Neural-network predictions (not calculations):

crystal; symmetry; case; functional; remark; result
(120) Mo3Zr2Ge4 surface; Pnma, orthorhombic; -; ML-r2SCAN meta-GGA; -; work function 4.27 eV
Al4GaAs5; Imm2, orthorhombic; Al-on-Ga antisite (Al_Ga), at the defect's most favorable μ limit; ML-r2SCAN+rVV10 with HSE06 band edges; further charges may be stable; formation energy with Fermi level in mid gap -0.04 eV
cubic Ag (111)/orthorhombic CsPbBr3 (010); -; -; ML-r2SCAN+rVV10 with HSE06 band edges; this method failed a lab check; electron barrier 0.51 eV
amorphous 77.3ZnO·22.7Ta2O5; -; -; ML-r2SCAN meta-GGA; a learned potential made the glass; static dielectric constant 16.4